The (110) surface of Cs3Fe3Os4O16 (P-43m) was studied in ML-r2SCAN+U, where its ionization potential (IP) equals 4.64 eV.